Machine-learning estimates for possibly hypothetical materials (not simulated directly)

ML-r2SCAN run on crystalline Ti3Hf on amorphous Al2O3 with 4.5 O/nm² between them (remark: a learned potential made the glass) finished: unrelaxed work of separation = 3.0 J/m^2
ML-r2SCAN run on a-ZrO₂ with a ScHf metal gate (remark: a learned potential made the glass) finished: unrelaxed work of separation = 4.7 J/m^2
ML-r2SCAN run on a-Al₂O₃ with an YZr metal gate (remark: a learned potential made the glass) finished: unrelaxed work of separation = 3.6 J/m^2
ML-r2SCAN run on a-SiO₂ with a Ni₃Pd metal gate (remark: a learned potential made the glass) finished: unrelaxed work of separation = 0.6 J/m^2
ML-r2SCAN run on a-ZrO₂ with a MgTa metal gate, interfacial oxygen 7 nm⁻² (remark: a learned potential made the glass) finished: unrelaxed work of separation = 3.1 J/m^2
ML-r2SCAN run on a-ZrO₂ with a largely disordered V₃Si metal gate (remark: a learned potential made the glass) finished: unrelaxed work of separation = 3.5 J/m^2
ML-r2SCAN run on a-Al₂O₃ with a largely disordered BeHf metal gate, interfacial oxygen 2 nm⁻² (remark: a learned potential made the glass) finished: unrelaxed work of separation = 3.7 J/m^2
ML-r2SCAN run on Ti3Mn on amorphous SiO2 (remark: a learned potential made the glass) finished: unrelaxed work of separation = 3.1 J/m^2
ML-r2SCAN run on a-HfO₂ with a largely disordered MoSr metal gate, interfacial oxygen 2 nm⁻² (remark: a learned potential made the glass) finished: unrelaxed work of separation = 3.0 J/m^2
ML-r2SCAN run on a-HfSiO₄ with a largely disordered RhTi metal gate, interfacial oxygen 4.5 nm⁻² (remark: a learned potential made the glass) finished: unrelaxed work of separation = 2.5 J/m^2
ML-r2SCAN run on a-Al₂O₃ with a largely disordered Y₃Rh metal gate, interfacial oxygen 4.5 nm⁻² (remark: a learned potential made the glass) finished: unrelaxed work of separation = 3.6 J/m^2
ML-r2SCAN run on a-Al₂O₃ with a MgSi metal gate (remark: a learned potential made the glass) finished: unrelaxed work of separation = 2.0 J/m^2
ML-r2SCAN run on a-Al₂O₃ with a Sn₃Ca metal gate (remark: a learned potential made the glass) finished: unrelaxed work of separation = 1.3 J/m^2
ML-r2SCAN run on a-HfO₂ with a largely disordered Ti₃Ni metal gate (remark: a learned potential made the glass) finished: unrelaxed work of separation = 4.2 J/m^2
ML-r2SCAN run on a-ZrO₂ with a GaY metal gate (remark: a learned potential made the glass) finished: unrelaxed work of separation = 3.6 J/m^2
ML-r2SCAN run on a-Al₂O₃ with a Nb₃Hf metal gate (remark: a learned potential made the glass) finished: unrelaxed work of separation = 3.2 J/m^2
ML-r2SCAN run on VZn on amorphous Al2O3 (remark: a learned potential made the glass) finished: unrelaxed work of separation = 1.0 J/m^2
ML-r2SCAN run on a-HfSiO₄ with an Y₃Mo metal gate (remark: a learned potential made the glass) finished: unrelaxed work of separation = 3.0 J/m^2
ML-r2SCAN run on a-HfO₂ with a crystalline HfTi metal gate (remark: a learned potential made the glass) finished: unrelaxed work of separation = 4.3 J/m^2
ML-r2SCAN run on IrSb on amorphous HfO2 (remark: a learned potential made the glass) finished: unrelaxed work of separation = 0.2 J/m^2
ML-r2SCAN run on crystalline Zr3HfN4 on amorphous Al2O3 with 7 O/nm² between them (remark: a learned potential made the glass) finished: unrelaxed work of separation = 4.1 J/m^2
ML-r2SCAN run on a-SiO₂ with a Co₃Zr metal gate (remark: a learned potential made the glass) finished: unrelaxed work of separation = 1.9 J/m^2
ML-r2SCAN run on a-Al₂O₃ with a crystalline AlHf metal gate (remark: a learned potential made the glass) finished: unrelaxed work of separation = 2.9 J/m^2
ML-r2SCAN run on a-HfSiO₄ with an Ir₃Ta metal gate (remark: a learned potential made the glass) finished: unrelaxed work of separation = 1.4 J/m^2